Compound	Space group	Case	Theory	Remark	Result
AgZnInSe3	Cm	N on Se's site, in the growth that favours it most	ML-r2SCAN+rVV10 with HSE06 band edges	further charges may be stable	midgap formation energy 2.9 eV
GaAs0.875Sb0.125/GaAs0.875P0.125 on Si0.25Ge0.75(001)	-	-	ML-HSE06 + spin-orbit coupling	this method failed a lab check	conduction band lineup (second layer measured from the first layer) 0.1 eV
ordered Cs0.5Na3.5SnO3	C2/m, monoclinic	300 K	ML-r2SCAN+U	-	isotopically pure κph 1.4 W/(m K)
Mo3N4	Cmcm	(010) surface	ML-RPBE	-	C adsorption energy (RPBE) 2.5 eV
PdGaB	I41/amd	-	ML-r2SCAN	-	estimated band gap Eg 0.0 eV
amorphous Si0.8Be0.2O1.8 on monolayer WSe2	-	-	ML-r2SCAN with hybrid band edges	a learned potential made the glass; this method failed a lab check	conduction band lineup (insulator measured from the semiconductor) 2.3 eV
Ca6 Co1 N6 V1	R3, rhombohedral	interstitial Ca (Ca_i)	ML-HSE06	further charges may be stable	acceptor ionization energy (0/-) 1.7 eV
Pt3Sn/F-terminated diamond (111)	-	-	ML-r2SCAN	-	interface energy -4.4 J/m^2
In5B6	C2/m	-	ML-r2SCAN	-	estimated band gap Eg 0.0 eV
InGaP2 (100) [zincblende (110)] on top of InN (11-20)	-	-	ML-r2SCAN+rVV10 with HSE06 band edges	-	valence band lineup (film measured from the substrate) 0.8 eV
Mg1 S3 (20-3)	P21/m, monoclinic	-	ML-r2SCAN+rVV10	-	E_surf 0.3 J/m^2
Co4 Li3 Ta1	I4/mmm, tetragonal	-	ML-r2SCAN	-	modulus of elasticity in shear 46 GPa
Cu1 La1 O1 S1	P4/nmm, tetragonal	substitutional Cl on the S site (Cl_S)	ML-HSE06	further charges may be stable	(+/0) thermodynamic transition level above the valence band edge 2.3 eV
Co1 Mo1 Ni1	Imm2, orthorhombic	-	ML-r2SCAN	-	ΔHf 0.1 eV/atom
InxAl1−xAs (x = 0.75)–InAs1−xPx (x = 0.4375) heterointerface on GaAs(001)	-	-	ML-HSE06 + spin-orbit coupling	this method failed a lab check	conduction band lineup (second layer measured from the first layer) -0.2 eV
benitoite-type KCaP3O9	-	Vac_K migration, ion charge: 1, path: the easiest	ML-r2SCAN on a learned potential's paths	-	migration barrier Em 0.9 eV
Fm-3m Pt(111) on Fd-3m ZnRh2O4(110)	-	-	ML-r2SCAN+rVV10 with HSE06 band edges	this method failed a lab check	n-type Schottky barrier height 1.6 eV
Cr1 O8 V3 Zn2	P1, triclinic	-	ML-r2SCAN+U	-	hole effective mass mh* 6 mₑ
Ge1 Hf2 Ni1 Si1	C2/m, monoclinic	-	ML-r2SCAN, from the Fermi surface	-	⟨ωp⟩ 2.9 eV
PbGe3Te4	Pm-3m	(111) surface	ML-r2SCAN+rVV10	-	vacuum work function 4.2 eV
Cu1 Lu1 Pd1	P63/mmc, hexagonal	-	ML-r2SCAN	-	Drude plasma energy ħΩ_p 5.3 eV
Co2 Ir1 Y6	P-62m, hexagonal	-	ML-r2SCAN	-	Drude plasma energy ħΩ_p 1.8 eV
Co3 Fe1 Mg6 O12	C2, monoclinic	-	ML-HSE06	-	estimated band gap Eg 3.3 eV
As1 Pt1 Sb1	R32, rhombohedral	-	ML-r2SCAN+rVV10	-	estimated band gap Eg 0.0 eV